Neural-network predictions for known or invented materials (not first-principles results):

Calculations on Pm₅Si₃ (P6₃/mcm, hexagonal) with ML-r2SCAN meta-GGA (remark: 4f levels left out) yield an estimated electronic band gap of 0.00 eV.